Approximate values from a learned model (not simulated directly):

| formula | theory | remark | effective work function [eV] |
|---|---|---|---|
| a-Al2O3/crystalline MoTiN2 interface | ML-r2SCAN | a learned potential made the glass; this method failed a lab check | 3.5 |
| Zr3La on amorphous HfO2 | ML-r2SCAN | a learned potential made the glass; this method failed a lab check | 3.3 |
| Tc3Ti on amorphous ZrO2 with 7 O/nm² between them | ML-r2SCAN | a learned potential made the glass; this method failed a lab check | 4.5 |
| a-HfO2/HfPb interface | ML-r2SCAN | a learned potential made the glass; this method failed a lab check | 3.6 |
| PtRh on amorphous ZrO2 | ML-r2SCAN | a learned potential made the glass; this method failed a lab check | 5.0 |
| a-HfO2/crystalline Pd3HfN4 interface, with 7 O/nm² at the interface | ML-r2SCAN | a learned potential made the glass; this method failed a lab check | 5.2 |
| a-Al2O3/crystalline Rh3Ba interface | ML-r2SCAN | a learned potential made the glass; this method failed a lab check | 3.6 |
| Hf3Sc on amorphous Al2O3 | ML-r2SCAN | a learned potential made the glass; this method failed a lab check | 3.6 |